ML estimates for real and hypothetical materials.

| crystal | space group | system | theory | remark | result |
|---|---|---|---|---|---|
| Na5TaMo5Te8 | P1 | neutral Te vacancy, Te-rich | ML-r2SCANh | - | energy of formation 3.14 eV |
| In₂NiO₆Rh | P2₁/c, monoclinic | - | ML-r2SCAN+U | - | predicted band gap E_g 0.10 eV |
| KNaCo3Se2S2 | Ibam | - | ML-DFT (r2SCAN) | without LO-TO splitting | highest Γ-point phonon frequency 333 cm^-1 |
| C₂FePt₂RuY₂ | P6̄m2, hexagonal | - | ML-DFT (r2SCAN) | - | ΔE_f -0.51 eV per atom |
| Ga₃Ru₅Y₂ | P4mm, tetragonal | - | ML-r2SCAN, quasi-harmonic to first order | - | average linear CTE at 300 K (r2SCAN) 8.8 ppm/°C |
| Ba₃CaCd₆S₁₂ | P3̄1m, trigonal | - | ML-DFT (r2SCAN) | - | shear modulus 18.3 GPa |
| AsGe₃O₈ | P4̄, tetragonal | (110)-oriented surface, from the bulk band edges | ML-DFT (r2SCAN) | - | ionization potential 7.20 eV |
| N₅Ti₃W₄Zr₃ | Cm, monoclinic | - | ML-DFT (r2SCAN) | - | resistivity ρ at 300 K 30.3 uOhm cm |
| cubic KTaO₃(110) on cubic GaAs(111)B | - | - | ML-r2SCAN+rVV10 with HSE06 band edges | - | VBM of the film relative to the substrate -3.50 eV |
| CsTe₂Yb | R3̄m, rhombohedral | - | ML-r2SCAN+rVV10 | without LO-TO splitting | highest Γ-point phonon frequency 144 cm^-1 |
| amorphous AlTaTiSiOx (Al:Ta:Ti:Si = 54:35:7:4) | - | - | an ML model of a learned potential | - | ρ 4.84 g/cm3 |
| Lu₃Se₇SiZn | P6₃, hexagonal | As(Se) | an ML model of the study of a defect (r2SCAN, against HSE06's band edges) | further charges may be stable | defect formation energy for a midgap Fermi level, minimized over the allowed atomic chemical potentials 0.81 eV |
| Dy₃GaS₂ | Immm, orthorhombic | Vac(S)×, S-rich | ML-DFT (r2SCAN) | - | energy of formation 5.16 eV |
| C₂H₈N₆Pd₂ | Pna2₁, orthorhombic | - | ML-r2SCAN+rVV10 | - | electron effective mass 1.66 m0 |
| GeLi₄O₁₀SiV₂ | P4̄m2, tetragonal | - | ML-r2SCAN+U+rVV10 | - | electron effective mass 5.9 m0 |
| monolayer MoSSe (S side down) on RuAl(110) | - | - | ML-r2SCAN+rVV10 with HSE06 band edges | this method failed a lab check | electron barrier height 0.67 eV |
| CeNRhSi | P4/nmm, tetragonal | Vac(N)×, N-rich | ML-DFT (r2SCAN) | - | energy of formation 3.08 eV |
| Ga₆Mn₆Se₁₀Te₅ | Fdd2, orthorhombic | (130)-oriented surface | ML-r2SCAN+rVV10 | - | ionization potential 5.49 eV |
| amorphous Sn–Ge–Se (11 at.% Sn, 42 at.% Ge and 47 at.% Se) | - | - | ML-r2SCAN with HSE06's shift | a learned potential made the glass; this method failed a lab check | predicted Tauc band gap 0.72 eV |
| STeZn₂ | P4̄m2, tetragonal | Vac(Zn) | ML-hybrid DFT (HSE06) | further charges may be stable | (0/-1) defect level above the top of the valence band 0.33 eV |
| tetragonal Y₂Ge₂O₇(001) on cubic BeSe(110) | - | - | ML-r2SCAN+rVV10 with HSE06 band edges | - | VBM of the film relative to the substrate -3.18 eV |
| a-Sc₀.₈Zr₀.₂O₁.₃₇N₀.₁₅ gate dielectric on Ge | - | - | ML-r2SCAN with hybrid band edges | a learned potential made the glass; this method failed a lab check | CBM of the insulator relative to the semiconductor 2.28 eV |
| CsLaNaO₅Ta | P4/nmm, tetragonal | - | ML-DFT (r2SCAN) | - | compression modulus 74 GPa |
| KNdO₃Pd | C2/m, monoclinic | - | ML-DFT (r2SCAN) | - | static dielectric constant 13.0 |